{"compound": "monoclinic Ga2K2S7", "space_group": "C2/c", "method": "ML-r²SCAN", "maximum phonon wavenumber [cm⁻¹]": 488}
{"compound": "CaTm2O4", "space_group": "Fd-3m", "method": "ML-r²SCAN", "maximum phonon wavenumber [cm⁻¹]": 600}
{"compound": "triclinic LiBaPS3O", "space_group": "P-1", "method": "ML-r2SCAN+U", "maximum phonon wavenumber [cm⁻¹]": 942}
{"compound": "monoclinic CrNi2SbO6", "space_group": "P2_1/m", "method": "ML-r2SCAN+U", "maximum phonon wavenumber [cm⁻¹]": 748}
{"compound": "Ti4GeC3 MAX phase", "method": "ML-r²SCAN", "maximum phonon wavenumber [cm⁻¹]": 716}
{"compound": "orthorhombic BiGa2Na2P7", "space_group": "Pmn2_1", "method": "ML-r2SCAN+rVV10", "maximum phonon wavenumber [cm⁻¹]": 436}
{"compound": "CaCdP2O7", "space_group": "P-1", "method": "ML-r²SCAN", "maximum phonon wavenumber [cm⁻¹]": 1229}
{"compound": "MnGa3", "space_group": "Pnma", "method": "ML-r²SCAN", "maximum phonon wavenumber [cm⁻¹]": 295}
{"compound": "orthorhombic barium zincate", "space_group": "Pmc2_1", "method": "ML-r²SCAN", "maximum phonon wavenumber [cm⁻¹]": 597}
{"compound": "tetragonal NiTe2O5", "space_group": "P4_2/nbc", "method": "ML-r2SCAN+U", "maximum phonon wavenumber [cm⁻¹]": 807}
{"compound": "orthorhombic Ga2Al4Ca15Sb3", "space_group": "Cmc2_1", "method": "ML-r²SCAN", "maximum phonon wavenumber [cm⁻¹]": 291}
{"compound": "monoclinic ZnH2Te2O8", "space_group": "P2_1/c", "method": "ML-r²SCAN", "maximum phonon wavenumber [cm⁻¹]": 3342}
{"compound": "trigonal silver bismuth sulfide", "space_group": "P-3m1", "method": "ML-r2SCAN+rVV10", "maximum phonon wavenumber [cm⁻¹]": 269}
{"compound": "In4FeRu7", "space_group": "I4/mmm", "method": "ML-r²SCAN", "maximum phonon wavenumber [cm⁻¹]": 259}
{"compound": "orthorhombic diindium pentatelluride", "space_group": "Cmc2_1", "method": "ML-r2SCAN+rVV10", "maximum phonon wavenumber [cm⁻¹]": 198}
{"compound": "Ga2SiTe", "space_group": "I-42d", "method": "ML-r2SCAN+rVV10", "maximum phonon wavenumber [cm⁻¹]": 416}
{"compound": "tetragonal Ga5Ti13As9O7", "space_group": "P4mm", "method": "ML-r²SCAN", "maximum phonon wavenumber [cm⁻¹]": 575}
{"compound": "tetragonal BiNdSr2O6", "space_group": "P4_2/mmc", "method": "ML-r²SCAN", "maximum phonon wavenumber [cm⁻¹]": 673}
{"compound": "trigonal PbCa2Br6", "space_group": "P-31m", "method": "ML-r2SCAN+rVV10", "maximum phonon wavenumber [cm⁻¹]": 243}
{"compound": "triclinic Cr2CuF12", "space_group": "P-1", "method": "ML-r2SCAN+U+rVV10", "maximum phonon wavenumber [cm⁻¹]": 785}
{"compound": "Ca3ZnO4", "space_group": "Cmmm", "method": "ML-r²SCAN", "maximum phonon wavenumber [cm⁻¹]": 581}
{"compound": "YP3O9", "space_group": "Cc", "method": "ML-r²SCAN", "maximum phonon wavenumber [cm⁻¹]": 1338}
{"compound": "orthorhombic Cu2Sr3O5", "space_group": "Immm", "method": "ML-r2SCAN+U", "maximum phonon wavenumber [cm⁻¹]": 605}
{"compound": "GdPd2Ge2", "space_group": "I4/mmm", "method": "ML-r²SCAN", "maximum phonon wavenumber [cm⁻¹]": 261}
{"compound": "tetragonal FeNaSb", "space_group": "P4/nmm", "method": "ML-r2SCAN+rVV10", "maximum phonon wavenumber [cm⁻¹]": 237}
{"compound": "cubic Pb3Ti", "space_group": "Pm-3m", "method": "ML-r²SCAN", "maximum phonon wavenumber [cm⁻¹]": 169}
{"compound": "Nb3B2C3", "space_group": "Amm2", "method": "ML-r²SCAN", "maximum phonon wavenumber [cm⁻¹]": 936}
{"compound": "Al2Te5", "space_group": "Cmc21", "method": "ML-r2SCAN+rVV10", "maximum phonon wavenumber [cm⁻¹]": 380}
{"compound": "rhombohedral Tc17Mg2", "space_group": "R-3m", "method": "ML-r²SCAN", "maximum phonon wavenumber [cm⁻¹]": 312}
{"compound": "monoclinic Au3NiBa2Se6O18", "space_group": "P2_1", "method": "ML-r²SCAN", "maximum phonon wavenumber [cm⁻¹]": 842}
{"compound": "monoclinic In2Zn3F8", "space_group": "C2/m", "method": "ML-r2SCAN+rVV10", "maximum phonon wavenumber [cm⁻¹]": 459}
{"compound": "tetragonal Ru2MgY3", "space_group": "P4/mmm", "method": "ML-r²SCAN", "maximum phonon wavenumber [cm⁻¹]": 238}